The following values are all machine-learning estimates of the named functional's results, rather than calculations or measurements. Some random noise has been added.

Surrogate HSE06 | an interstitial Zn atom and Fe substituting for Si on neighbouring sites in silicon | pair stabilization energy (energy saved by combining two neutral defects into a neutral complex) | about 3.0 eV
At the surrogate r2SCAN+rVV10 level, the relaxed separation energy per unit area for Ca(001) on Ga2O3(100) (β-gallia structure) with B at a coverage of 1.33 ML between them (remark: this method failed a lab check: a work of adhesion's change between two substrates) is 1.3 J/m².
According to surrogate r2SCAN+rVV10, the work of separation for the Au(111)/baddeleyite-type HfO2(-111) stack with 4.6e14 C atoms per square centimetre between the layers (remark: this method failed a lab check: a work of adhesion's change between two substrates) equals about 0.4 J/m2.
The binding energy (energy released when two neutral defects form a neutral pair) for Se occupying one O site next to the F_O substitutional defect in Y2O3 (Ia-3), according to surrogate HSE06, is 0.63 eV.
As for substitutional Ga on the Si site adjacent to In substituting for Ge in SiGe, the pair dissociation energy (energy needed to split the neutral pair into isolated neutral defects) with surrogate HSE06 comes out at -0.1 eV.
